Surrogate-model predictions

With ML-predicted r²SCAN+rVV10, we obtain for R-3c NdAlO3(10-14) on C2/m BaBiO3(111) a work of separation of 2.04 J/m2.